Task: estimate the ML-r2SCAN with spin–orbit coupling result for CsFHO3P in P21/c, monoclinic.
Answer: conduction-band spin-splitting coefficient α 0.0000 eV Å

Task: estimate the ML-r2SCAN with spin–orbit coupling result for H2NaPS4 in R3m, rhombohedral.
Answer: conduction-band spin-splitting coefficient α 0.0835 eV Å

Task: estimate the ML-r2SCAN with spin–orbit coupling result for C6H4BrN3 in P21/c.
Answer: conduction-band spin-splitting coefficient α 0.0000 eV Å

Q: What does ML-r2SCAN with spin–orbit coupling give for CaCl6InY in P-31c, trigonal?
A: The conduction-band spin-splitting coefficient α is 0.0000 eV Å.

Q: What does ML-r2SCAN with spin–orbit coupling give for CsO4SbTi in P21/m, monoclinic?
A: The conduction-band spin-splitting coefficient α is 0.0000 eV Å.

Q: What does ML-r2SCAN with spin–orbit coupling give for MgTe2Zn in R3m, rhombohedral?
A: The conduction-band spin-splitting coefficient α is 0.1440 eV Å.

Task: estimate the ML-r2SCAN with spin–orbit coupling result for Fr2GeI2Cl2 in I4/mmm.
Answer: conduction-band spin-splitting coefficient α 0.0000 eV Å

Q: What does ML-r2SCAN with spin–orbit coupling give for Mo2O14Ta2W in P-1, triclinic?
A: The conduction-band spin-splitting coefficient α is 0.0000 eV Å.

Q: What does ML-r2SCAN with spin–orbit coupling give for HgI9Na7Rb2 in R-3m, rhombohedral?
A: The conduction-band spin-splitting coefficient α is 0.0000 eV Å.

Q: What does ML-r2SCAN with spin–orbit coupling give for C12H8PtN2O3S2 in P-1, triclinic?
A: The conduction-band spin-splitting coefficient α is 0.0000 eV Å.

Q: What does ML-r2SCAN with spin–orbit coupling give for Cs2H2O14Sb4Si in P-1, triclinic?
A: The conduction-band spin-splitting coefficient α is 0.0000 eV Å.

Task: estimate the ML-r2SCAN with spin–orbit coupling result for O2Rb2Sr in R-3m, rhombohedral.
Answer: conduction-band spin-splitting coefficient α 0.0000 eV Å

Q: What does ML-r2SCAN with spin–orbit coupling give for Ag2S4TiTl2 in Ibam, orthorhombic?
A: The conduction-band spin-splitting coefficient α is 0.0000 eV Å.

Q: What does ML-r2SCAN with spin–orbit coupling give for RbTh4AgPd2Se9 in P-1?
A: The conduction-band spin-splitting coefficient α is 0.0000 eV Å.

Task: estimate the ML-r2SCAN with spin–orbit coupling result for Pr2Rb3Se6Y in C2/m, monoclinic.
Answer: conduction-band spin-splitting coefficient α 0.0000 eV Å

Q: What does ML-r2SCAN with spin–orbit coupling give for C12H9CdP3O4 in P-1, triclinic?
A: The conduction-band spin-splitting coefficient α is 0.0000 eV Å.

Task: estimate the ML-r2SCAN with spin–orbit coupling result for CoNaS2 in P63/mmc, hexagonal.
Answer: conduction-band spin-splitting coefficient α 0.0000 eV Å

Q: What does ML-r2SCAN with spin–orbit coupling give for BeF10HgLi6 in Cc, monoclinic?
A: The conduction-band spin-splitting coefficient α is 0.0578 eV Å.

Q: What does ML-r2SCAN with spin–orbit coupling give for Ac2LaN3P6Sr9 in P-1, triclinic?
A: The conduction-band spin-splitting coefficient α is 0.0000 eV Å.

Task: estimate the ML-r2SCAN with spin–orbit coupling result for C6H5FN2O2 in P21/c, monoclinic.
Answer: conduction-band spin-splitting coefficient α 0.0000 eV Å

Q: What does ML-r2SCAN with spin–orbit coupling give for Ga3LiN4Sr in I41/a, tetragonal?
A: The conduction-band spin-splitting coefficient α is 0.0000 eV Å.

Task: estimate the ML-r2SCAN with spin–orbit coupling result for Hg3Nb2(SO4)F10 in Fdd2.
Answer: conduction-band spin-splitting coefficient α 0.0789 eV Å

Task: estimate the ML-r2SCAN with spin–orbit coupling result for AgCd3O12P3Pd in C2/c, monoclinic.
Answer: conduction-band spin-splitting coefficient α 0.0000 eV Å

Task: estimate the ML-r2SCAN with spin–orbit coupling result for AlF12GaLiNaTl4 in Fm-3m, cubic.
Answer: conduction-band spin-splitting coefficient α 0.0000 eV Å